# Learned estimates of DFT results (not calculations)

Task: estimate the ML-r²SCAN+rVV10 result for the (100) surface of lutetium sulfide (Pnma, No. 62).
Answer: IP 6.40 eV

Q: What does ML-r²SCAN+rVV10 give for the (01-12) surface of Mg3SO6 (R-3, No. 148)?
A: The IP is 5.80 eV.

Task: estimate the ML-r²SCAN+rVV10 result for the (02-21) surface of BaPaGe2O7 (R3, No. 146).
Answer: IP 3.90 eV

Task: estimate the ML-DFT-r2SCAN result for the (20-1) surface of CaAs4O11 (C2/m).
Answer: IP 8.12 eV

Q: What does ML-DFT-r2SCAN give for the (10-1) surface of Na2LaPuO6 (P21/c)?
A: The IP is 5.47 eV.

Task: estimate the ML-r²SCAN+rVV10 result for the (11-20) surface of MgCdOS (P3m1, No. 156).
Answer: IP 5.99 eV

Q: What does ML-DFT-r2SCAN give for the (100) surface of ZnMo2O7 (C2/c, No. 15)?
A: The IP is 8.64 eV.

Q: What does ML-r²SCAN+rVV10 give for the (13-1) surface of In3PS3 (Cm, No. 8)?
A: The IP is 6.06 eV.